Estimates for ideal, clean interfaces

Within ML-predicted r²SCAN+rVV10, bcc Cs(110) on rock-salt LiI(100) (remark: this method failed a lab check: work of separation) is found to have a separation work of 0.4 J/m^2.